## Cl4SrZn(101) surface (No. 88)
ML-r²SCAN results
filled surface-state level above E_v: 0.528 eV

## VCo6Pd (Amm2)
ML-r²SCAN results
degree of transport spin polarisation: 28 %

## Be3Sb2P6 (I41/amd)
ML-r²SCAN results
vibrational Helmholtz free energy at 50 K: 58.6 meV/atom

## AuCo2Fe3 (No. 1)
ML-r²SCAN results
mean sound velocity v_m: 2.80 km/s